Values estimated by a neural network for materials that may not exist (not first-principles results).

Formula & Space group & Case & Method & Remark & Result \\
\hline
tetragonal Sc-Ni-Co compound Sc$_5$Ni$_4$Co & #123 & - & ML-r2SCAN & - & predicted energy band gap 0.00 eV \\
amorphous SiO2/HfO2 with an oxide layer of 50% Ce and 50% Hg & - & - & ML-r2SCAN & a learned potential made the glass; this method failed a lab check; the HfO2 is largely crystalline & shift in threshold voltage -0.596 V \\
LaGaO3/KNb0.75Sb0.25O3 on YInO3(001) & - & - & an ML model of a dielectric-dependent hybrid+SOC & this method failed a lab check & valence band lineup (first layer measured from the second layer) 0.06 eV \\
Fm$\bar{3}$m Au (111) on Fd$\bar{3}$m NdPt$_2$ (111) & - & - & ML-r²SCAN+rVV10 & this method failed a lab check & work of separation W$_{sep}$ 3.08 J/m² \\
rhombohedral LaAl(YO$_3$)$_2$ & #148 & - & ML-HSE06 & - & ε$_∞$ 3.91 \\
orthorhombic yttrium iron carbide Y$_2$FeC$_2$ & #62 & - & ML-r2SCAN & - & B$_0$ 111 GPa \\
(01$\bar{1}$2) rhombohedral lead bismuth telluride PbBi$_3$Te$_6$ surface & #166 & - & ML-r2SCAN & - & ΔE_O* (r2SCAN) 1.46 eV \\
Zn$_{0.3125}$Mg$_{0.6875}$Se/CdSe heterostructure (substrate: Zn$_{0.875}$Cd$_{0.125}$Te(001)) & - & - & ML-HSE06+SOC & this method failed a lab check & valence band lineup (first layer measured from the second layer) -0.35 eV \\
Ti2VCN2 & R3m & - & ML-r²SCAN+D4 & - & formation energy per atom -1.50 eV per atom \\
orthorhombic La-Hf-Mg compound LaHfMg & #38 & - & ML-r2SCAN & - & plasma energy 2.35 eV \\
trigonal aluminum titanium oxide AlTi$_4$O$_3$ & #156 & - & ML-r2SCAN & - & ρ(300 K) 80 μΩ·cm \\
a-SiO$_2$/(Ti,Tb)O$_x$/a-HfO$_2$ (Ti:Tb = 75:25 in the interlayer) & - & - & ML-r2SCAN & a learned potential made the glass; this method failed a lab check; the HfO2 is largely crystalline & shift in threshold voltage -0.130 V \\
Na2SrThF8 & P-6 & - & ML-HSE06 & - & ε$_∞$ 2.20 \\
CuPd (110)/CaMoO$_4$ (001) interface & - & - & ML-r²SCAN+rVV10 with HSE06 band edges & - & electron injection barrier 0.84 eV \\
amorphous Al77Hf13Si10 oxide & - & - & ML-r²SCAN with HSE06's shift & a learned potential made the glass; this method failed a lab check & predicted optical band gap (Tauc) 6.02 eV \\
monoclinic lanthanum ruthenium boride La$_2$RuB & #11 & - & ML-HSE06 & - & predicted energy band gap 0.00 eV \\
P-1 Ca2V2O7(001) on P63/mmc MoSe2(0001), fit 2 & - & - & ML-r²SCAN+rVV10 with HSE06 band edges & - & valence band lineup (film measured from the substrate) -2.47 eV \\
In$_{0.5625}$Al$_{0.4375}$As$_{0.9375}$Sb$_{0.0625}$/AlAs$_{0.5}$Sb$_{0.5}$ heterostructure (substrate: InP(001)) & - & - & ML-HSE06+SOC & this method failed a lab check & valence band lineup (first layer measured from the second layer) -0.09 eV \\
tetragonal sodium thallium tantalum oxide Na$_2$TlTaO$_4$ & #121 & - & ML-r²SCAN and HSE06 & - & static relative permittivity 11.3 \\
tetragonal Ba-Mg-Al-Fe compound Ba$_{12}$Mg$_{10}$Al$_3$Fe$_2$ & #123 & - & ML-r2SCAN & - & formation energy per atom 0.00 eV per atom \\
(0 1 1) monoclinic Re$_2$Ni$_2$Sb$_2$S$_7$O$_7$ surface & #11 & from the bulk band edges & ML-r2SCAN & - & valence band maximum below the vacuum level 6.14 eV \\
In$_{0.5625}$Ga$_{0.4375}$As$_{0.6875}$Sb$_{0.3125}$/In$_{0.8125}$Al$_{0.1875}$P heterostructure (substrate: InP(001)) & - & - & ML-HSE06+SOC & this method failed a lab check & valence band lineup (first layer measured from the second layer) 0.91 eV \\
(1 0 0) tetragonal zirconium rhenium oxide ZrReO$_4$ surface & #141 & - & ML-r²SCAN+rVV10 & - & valence band maximum below the vacuum level 5.14 eV \\
TmY3Te3S3 & I213 & - & ML-r2SCAN & - & formation energy per atom -2.00 eV per atom \\